Machine-learning estimates, not calculations

Compound; Method; Remark; Interfacial work of separation [J/m²]
Tl(0001) coating on TiSi₂(010) (C54 structure); surrogate r²SCAN+rVV10; this method has passed no lab check, and failed one on pairs that react; 1.23
hexagonal Hf₅Al₃N(101̄1) covered by tetragonal CuAl₂(101); surrogate r²SCAN+rVV10; -; 3.2
Fm-3m Ac(100) on F-43m SiGe(110); surrogate r²SCAN+rVV10; this method failed a lab check: work of separation; 2.35
tetragonal La₂BiO₂(101) covered by hexagonal MoP(101̄1); surrogate r²SCAN+rVV10; -; 1.74
cubic Nb₃Al₂C(100) covered by orthorhombic Ta₅B₆(010); surrogate r²SCAN+rVV10; -; 4.76
cubic NbIr₃(111) covered by cubic Fe(100); surrogate r²SCAN+rVV10; -; 4.67
F-43m TiPtSn(100) on R-3m KPrS2(10-14); surrogate r²SCAN+rVV10; -; 1.08
hexagonal TaB₂(101̄2) covered by cubic RuAl(111); surrogate r²SCAN+rVV10; -; 4.81
I-4 Ti3Ge(110) on Im-3m Cr(100); surrogate r²SCAN+rVV10; -; 2.85
Fm-3m Al(111) on Pbcm PbO(100); surrogate r²SCAN+rVV10; this method failed a lab check: work of separation; 0.47
tetragonal ZrSiS(001) covered by cubic SrMg(110); surrogate r²SCAN+rVV10; -; 1.18
Fd-3m HfMo2(111) on Pnma LaGaO3(110); surrogate r²SCAN+rVV10; this method failed a lab check: work of separation; 3.08